At the ML-DFT-r2SCAN level, amorphous Ta-Hf-Si-O (cation ratio Ta:Hf:Si = 87:10:3) (remark: a learned potential made the glass) shows a static dielectric constant of 18.0.
At the ML-DFT-r2SCAN level, a film of NiAs2 on InGaAs2 (001) shows an interface energy of 1.01 J/m².